# ML estimates for real and hypothetical materials (not simulated directly)

ML-r2SCAN predicts that crystalline TaN on amorphous ZrO2 with 4.5 O/nm² between them (remark: a learned potential made the glass) has a unrelaxed work of separation of 3.58 J/m². ML-r2SCAN predicts that crystalline Rh3Ti on amorphous ZrO2 with 4.5 O/nm² between them (remark: a learned potential made the glass) has a unrelaxed work of separation of 3.81 J/m². ML-r2SCAN predicts that crystalline Nb₃Au/amorphous alumina, interfacial oxygen 7 nm⁻² (remark: a learned potential made the glass) has a unrelaxed work of separation of 2.02 J/m². ML-r2SCAN predicts that Pt₃Ag/amorphous zirconia (remark: a learned potential made the glass) has a unrelaxed work of separation of 1.21 J/m². ML-r2SCAN gives Bi₃Ni/amorphous silica (remark: a learned potential made the glass) a unrelaxed work of separation of 0.04 J/m². ML-r2SCAN predicts that IrSn/amorphous hafnium oxide (remark: a learned potential made the glass) has a unrelaxed work of separation of 0.56 J/m². ML-r2SCAN gives CrAg on amorphous Al2O3 (remark: a learned potential made the glass) a unrelaxed work of separation of 0.64 J/m². ML-r2SCAN predicts that Tc3Zr on amorphous SiO2 (remark: a learned potential made the glass) has a unrelaxed work of separation of 2.07 J/m². ML-r2SCAN gives Ta₃Mo/amorphous zirconia, interfacial oxygen 7 nm⁻² (remark: a learned potential made the glass) a unrelaxed work of separation of 3.14 J/m². ML-r2SCAN gives V₃Pd/amorphous alumina (remark: a learned potential made the glass) a unrelaxed work of separation of 2.11 J/m². ML-r2SCAN predicts that SiRu on amorphous Al2O3 (remark: a learned potential made the glass) has a unrelaxed work of separation of 1.17 J/m². ML-r2SCAN predicts that tantalum trialuminide/amorphous alumina, interfacial oxygen 4.5 nm⁻² (remark: a learned potential made the glass) has a unrelaxed work of separation of 2.17 J/m².